Q: What does ML-r2SCAN meta-GGA give for monoclinic Sc2GeTe4 (space group C2/m)?
A: The shear modulus G is 24 GPa.

Task: estimate the ML-r2SCAN meta-GGA result for glassy 64ZnO–24PbO–12SnO2 (mol%) (remark: a learned potential made the glass).
Answer: static dielectric constant 16

Q: What does ML-r2SCAN meta-GGA give for a pair of Au_Ti and Ti_Au antisite defects in orthorhombic TiAu (space group Pmma) (charge: 0)?
A: The ΔE for site exchange of a nearby atom pair is 1.4 eV.

Task: estimate the ML-r2SCAN meta-GGA result for a MoBa gate electrode on ZrO2 (remark: a learned potential made the glass).
Answer: rigid work of separation 2.6 J/m2

Task: estimate the ML-r2SCAN+rVV10 result for hexagonal WS2(0001) with a SiC(110) (F-43m) overlayer (remark: this method failed a lab check).
Answer: ideal work of separation (W_sep) 0.3 J/m2

Task: estimate the ML-r2SCAN meta-GGA result for rhombohedral Sr4ZrRu3O12 (space group R-3m) (remark: without LO-TO splitting).
Answer: highest optical phonon frequency at Γ 789 cm^-1

Task: estimate the ML-r2SCAN meta-GGA result for the (001) surface of NbSn2Bi (space group Fmmm).
Answer: E_vac − E_F 4.2 eV

Task: estimate the ML-r2SCAN+rVV10 result for a (130)-oriented monoclinic LaAlBr6 surface (space group C2/c).
Answer: E_surf 0.1 J/m2